Predictions of a model fitted to DFT for known or invented materials (not simulated directly).

Crystal, Symmetry, Theory, Mass per unit volume [g/cm3]
NiAu₂Zn₂Ga₂, No. 166, ML-DFT (r2SCAN), 11.0